Surrogate-model predictions

monoclinic hafnium(IV) oxide [P21/c, No. 14], Nb_Hf–In_Hf pair by estimated hybrid DFT (HSE06) (remark: shallow levels aren't counted) => donor level (+/0) above Ev 0.35 eV